Q: What does ML-r²SCAN give for Tl6Cu3SiO14 in P-1?
A: The ε_elec from r2SCAN is 6.70.